## GeAg₈ (I4/mmm, tetragonal)
ML-r2SCAN meta-GGA results
DOS at the Fermi level: 0.275 per eV per atom

## Cs₆CaIr₂F₁₄(010) slab (Ima2, orthorhombic)
ML-r2SCAN meta-GGA results
mean in-plane tensile surface stress: 0.18 N/m